BaZr2N2S2 [R-3m] / ML-DFT-HSE06 / estimated electronic band gap 2.00 eV
PdAs2S4 [C2/c] / ML-DFT-HSE06 / estimated electronic band gap 1.70 eV
PbLiCsF6 [P312] / ML-GW (G0W0 from r²SCAN) / estimated electronic band gap 8.05 eV
C5H5BrClAs [Pca21] / ML-DFT-HSE06 / estimated electronic band gap 4.18 eV
Ba8Zn2Sb6Pd3 [P4/mmm] / ML-DFT-HSE06 / estimated electronic band gap 0.00 eV
HgMnS4C4N4 [I-4] / ML-DFT-HSE06 / estimated electronic band gap 3.60 eV
Al2K2O3F2 [C2/m] / ML-DFT-HSE06 / estimated electronic band gap 5.86 eV
Mg10(VO4)6(O2) [P1] / ML-DFT-HSE06 / estimated electronic band gap 3.43 eV
Pd18Fe2MnSeS2 [P3m1] / ML-DFT-HSE06 / estimated electronic band gap 0.00 eV
Sn2RbK3F12 [P-1] / ML-DFT-HSE06 / estimated electronic band gap 7.36 eV
K3Sc3Cr2Pd3S12 [P-1] / ML-DD-RSH-CAM with spin-orbit coupling / estimated electronic band gap 1.69 eV
BeMgSe2 [P2/m] / ML-QSGW / estimated electronic band gap 4.42 eV
HfCoAs [P2_1/c] / ML-DFT-HSE06 / estimated electronic band gap 0.00 eV
NaAsS2 [C2/c] / an ML model of an optimally tuned hybrid with spin-orbit coupling / estimated electronic band gap 2.63 eV
C12H8FN2O2Pd [P-1] / ML-DFT-HSE06 / estimated electronic band gap 3.12 eV
HgMoTe2 [P-6m2] / ML-G0W0 with spin-orbit coupling / estimated electronic band gap 0.96 eV
Pb4AlSc15Hf3C3N12 [Pmn2_1] / ML-DFT-HSE06 / estimated electronic band gap 0.00 eV
Ca2GeSe4 [Pnma] / ML-HSEsol / estimated electronic band gap 2.79 eV
CaTiO3 [Pca21] / ML-DD-r²SCANH with spin-orbit coupling / estimated electronic band gap 4.64 eV
BiNiSr [P6_3/mmc] / ML-DFT-HSE06 / estimated electronic band gap 0.00 eV
HfMn2Se4 [Pbam] / ML-DFT-HSE06 / estimated electronic band gap 1.22 eV
BaNiBe2B2O6F2 [P-3] / ML-DFT-HSE06 / estimated electronic band gap 6.05 eV
C16H13ClS2 [P2_1] / ML-DFT-HSE06 / estimated electronic band gap 3.43 eV
CuSrSbS3 [Pbam] / ML-GW (G0W0 from r²SCAN) / estimated electronic band gap 1.72 eV